Estimates from a network trained on simulations for materials that may not exist (not first-principles results)

ML-r2SCAN shifted to the HSE06 gap run on CaSiO3 (C2/c) finished: RI (long-wavelength limit) = 1.62
ML-r2SCAN shifted to the HSE06 gap run on RbLi2Mg2F7 (I4/mmm) finished: RI (long-wavelength limit) = 1.410